Surrogate-model predictions

Calculations on hexagonal Ru(10-10) grown on hexagonal Co(0001) with estimated r²SCAN+rVV10 yield a separation work of 4.85 J m-2.
Calculations on the Na(110)/LiGaO2(010) (β-NaFeO2 structure) interface with estimated r²SCAN+rVV10 (remark: this method failed a lab check: a work of adhesion's change between two substrates) yield an ideal work of separation (W_sep) of 0.93 J m-2.
Calculations on the Pb(001)/Al2SiO5(001) (andalusite structure) interface with estimated r²SCAN+rVV10 (remark: this method failed a lab check: a work of adhesion's change between two substrates) yield an ideal work of separation (W_sep) of 0.43 J m-2.
With estimated r²SCAN+rVV10, we obtain for Fm-3m TaC(100) on Aem2 Bi2TeO5(100) (remark: this method failed a lab check: work of separation) a separation work of 1.09 J m-2.